Estimated by a model fitted to DFT

crystal	method	work of separation [J/m²]
I-42d ZnSnAs2(110) on P-4m2 InGaAs2(112) [zincblende (110)]	surrogate r2SCAN+rVV10	1.54
I-42d CuAlSe2(110) on Pm-3m RbHgF3(110)	surrogate r2SCAN+rVV10	1.38